# Estimates from a network trained on simulations for materials that may not exist (not first-principles results)

We ran ML-r2SCAN on CaVIr2 (space group P4/mmm) and found that its lowest plasmon energy ħω_pl is 12.2 eV.